Properties predicted by machine learning for known or invented materials.

At the ML-r2SCAN+U level, NiAl2O4 (Imma) (at 300 K) shows a median speed (heat carriers) of 5.1 km/s. At the ML-r2SCAN meta-GGA level, ordered MgTe0.8S0.2 (#156) (calculated at 300 K) shows a median speed (heat carriers) of 1.7 km/s.